Machine-learning estimates for possibly hypothetical materials:

formula & space group & system & theory & remark & formation energy ΔE$_f$ with the Fermi level at the center of the bandgap [eV] \\
\hline
SnSr$_3$Se$_4$ & Imm2 & tin antisite on the selenium site (Sn$_{Se}$), in the growth that favours it most & ML-r²SCAN with HSE06 band edges & further charges may be stable & 2.43 \\
Sr3Ca3Nb2V2O16 & R3m & V vacancy, in the growth that favours it most & ML-r²SCAN with HSE06 band edges & further charges may be stable & 4.48 \\
Er$_3$SiO$_{10}$Se$_2$F & Pnna & interstitial hydrogen atom (H$_{i}$), in the growth that favours it most & ML-r²SCAN with HSE06 band edges & further charges may be stable & 1.27 \\
BiPb$_2$SbO$_6$ & R$\bar{3}$ & bismuth vacancy defect (Vac$_{Bi}$), in the growth that favours it most & ML-r²SCAN with HSE06 band edges & further charges may be stable & 0.10 \\